Approximate values: calculated results with some random noise added.

For reference, the approximate r²SCAN energy relative to the main interface site (as an interstitial, in the interior of Si) for O as an interstitial at the interface of Ge on Si(111) (1.95×10¹⁴ per cm²) is about 0.09 eV.
The approximate r²SCAN prediction for the segregation energy (from the interior of Si0.75Ge0.25) of Br in an interfacial interstitial site of the Si-on-Si<sub>0.75</sub>Ge<sub>0.25</sub>(001) heterostructure (sheet concentration of 1.66×10¹⁴ atoms/cm²) (remark: the alloy is an ordered stand-in) is about 0.03 eV.
Density functional theory with approximate r2SCAN+rVV10 with HSE06 band edges puts the valence offset (film less substrate) for the BaBr<sub>2</sub>(001) [Pnma]/GeO<sub>2</sub>(10-10) [P3<sub>1</sub>21] interface at 1.51 eV.
Using approximate HSE06 + spin-orbit coupling, we find that the shift of the electron barrier for the Sn-doped a-Pt<sub>0.50</sub>Si<sub>0.50</sub>/Si contact (sample 3, dopant on Si site 1 in plane 4, with 4 Si neighbors) is about 0.07 eV.
Approximate HSE06 + spin-orbit coupling | the Ga<sub>0.4375</sub>In<sub>0.5625</sub>P/GaSb<sub>0.375</sub>P<sub>0.625</sub> heterojunction, pseudomorphic on In<sub>0.0625</sub>Al<sub>0.9375</sub>P(001) | hole barrier from the first layer into the second | -0.75 eV
The energy relative to the main interface site (in place of P, in the second atomic layer of InP) obtained with approximate r²SCAN for Te substituting for As or P at the In<sub>0.5</sub>Ga<sub>0.5</sub>As/InP(001) interface (sheet concentration of 1.43×10¹⁴ atoms/cm²) is about 0.0 eV.
Density functional theory with approximate HSE puts the binding energy (positive if they attract) (between neutral defects) for an oxygen–hydrogen defect pair (O<sub>C</sub>–H<sub>i</sub>) in zinc blende SiC at about 2.01 eV.
The approximate PBE0 number for the transition level above valence band (0/-1) of an oxygen–oxygen defect pair (ON–ON) in sinoite (Si<sub>2</sub>N<sub>2</sub>O) (remark: the host may rearrange around O_N–O_N(0); the host may rearrange around O_N–O_N(-1)) is 5.43 eV.
Method: approximate r2SCAN with HSE06 band edges; property: hole barrier; structure: a film of Cd<sub>3</sub>Co on ZrO<sub>2</sub> (remark: a learned potential made the glass; doubtful); value: about 3.91 eV.
Using approximate r2SCAN+rVV10 with HSE06 band edges, we find that the valence offset (film less substrate) for P42/mnm MnF2(100) on R-3c Al2O3(01-12) is about 2.1 eV.
